These calculated values have been blurred a little, so none is exact

{"compound": "4H-SiC", "space_group": "#186", "system": "complex formed by a Cl-on-C substitution and a P-on-C substitution", "method": "approximate HSE06", "pair binding energy for n-type limit, E_F = E_c (energy released on pairing) [eV]": 0.3}
{"compound": "m-HfO2", "system": "complex formed by a Mg-on-Hf substitution and a Zr-on-Hf substitution", "method": "approximate HSE06", "remark": "the host may rearrange around Mg_Hf–Zr_Hf(+1); a lower state of Mg_Hf–Zr_Hf(+1) may be missing", "(0/1+) thermodynamic transition level above the valence band edge [eV]": 0.56}
{"compound": "ordered Hf0.5Zr0.5O2", "space_group": "#7", "system": "oxygen divacancy, an ordered alloy", "method": "approximate HSE06", "pair binding energy for (v_O-v_O)^2- from v_O^1- + v_O^1- (energy released on pairing) [eV]": 0.15}
{"compound": "MgO", "space_group": "#225", "system": "complex formed by an Al-on-Mg substitution and a B-on-Mg substitution", "method": "approximate HSE06", "remark": "Al_Mg–B_Mg can rearrange into a lower defect", "pair binding energy for (Al_Mg-B_Mg)^1+ from Al_Mg^1+ + B_Mg^0 (energy released on pairing) [eV]": 0.49}
{"compound": "Si2N2O", "space_group": "#36", "system": "diffusion of interstitial Ar, orthorhombic, net charge 0", "method": "approximate r2SCAN", "migration energy along [0 0 1] [eV]": 1.39}
{"compound": "ZrN", "space_group": "#225", "system": "diffusion of N-site S via N vacancies, rock-salt", "method": "approximate r2SCAN", "energy barrier for three-dimensional migration [eV]": 4.42}
{"compound": "zinc-blende Si0.5Ge0.5", "space_group": "#216", "system": "complex formed by a B-on-Si substitution and a missing Ge atom, an ordered alloy", "method": "approximate HSE06", "remark": "B_Si–v_Ge(-1) can rearrange into a lower defect; B_Si–v_Ge(-2) can rearrange into a lower defect", "(2-/1-) thermodynamic transition level above the valence band edge [eV]": 0.98}
{"compound": "monoclinic ZrO2", "space_group": "#14", "system": "complex formed by a N-on-O substitution and a N-on-O substitution", "method": "approximate HSE06", "pair binding energy for (N_O-N_O)^3+ from N_O^1+ + N_O^2+ (energy released on pairing) [eV]": 3.76}
{"compound": "Ga2O3", "space_group": "C2/m", "system": "Si migration by the vacancy mechanism, β-phase, on Ga's site, paired with a vacancy of Ga, charge -2", "method": "approximate r2SCAN", "remark": "r2SCAN's barrier changed by +0.40 eV from the smaller supercell to the larger, so it may not be converged in the cell's size", "migration barrier within the (1 0 0) plane [eV]": 2.87}
{"compound": "θ-Al2O3", "system": "complex formed by a F-on-O substitution and the H interstitial", "method": "approximate HSE06", "pair binding energy for neutral defects (energy released on pairing) [eV]": 4.12}
{"compound": "wurtzite GaN", "system": "complex formed by an Al-on-Ga substitution and a Be-on-Ga substitution", "method": "approximate HSE06", "pair binding energy for neutral defects (energy released on pairing) [eV]": 0.18}
{"compound": "bixbyite Sc2O3", "system": "complex formed by a F-on-O substitution and a Zr-on-Sc substitution", "method": "approximate HSE06", "pair binding energy for (F_O-Zr_Sc)^1+ from F_O^1+ + Zr_Sc^0 (energy released on pairing) [eV]": 0.4}